Rough figures, taken from calculations and perturbed at random

At the approximate HSE level, a Si_Hf-Cu_i pair in m-hafnia shows a charge-state transition level (+/0) referenced to the VBM of 4.1 eV.

At the approximate HSE level, a B_Si-S_C pair in 4H-silicon carbide shows a binding energy of the complex for neutral pair from neutral constituents (isolated defects minus complex) of 4.01 eV.